Calculated results with some random noise added

| crystal | space group | case | method | remark | result |
|---|---|---|---|---|---|
| beryllium oxide | P6₃mc | migration of the copper interstitial, wurtzite, neutral, unpaired electrons: 1 | approximate r2SCAN | - | ΔE_m for migration in the (0 0 1) plane 0.93 eV |
| germanium dioxide | P4₂/mnm | migration of the chromium interstitial, rutile, +3 charge state, unpaired electrons: 3 | approximate r2SCAN | - | energy barrier for migration along [1 0 0] 1.8 eV |
| lanthanum oxide | P3̄m1 | migration of the carbon interstitial, hexagonal, +4 charge state | approximate r2SCAN | The lowest form's or the saddle's largest moves, in the smaller cell and then in HSE06, add up to over 0.8 Å, so HSE06's value is less sure | ΔE_m for migration in the (0 0 1) plane 1.7 eV |
| tin dioxide | P4₂/mnm | migration of the copper interstitial, rutile, +2 charge state, unpaired electrons: 1 | approximate r2SCAN | - | energy barrier for migration along [0 0 1] 0.55 eV |